ML-HSE06 gives C6H5Cl2NaO4S (space group #14) an estimated fundamental gap including spin–orbit effects of 4.83 eV.
ML-r²SCAN+rVV10 predicts that BaLaAgSe2O (space group #63) (T = 300 K) has a lattice thermal conductivity at a crystallite size of 100 nm of 1.44 W/m-K.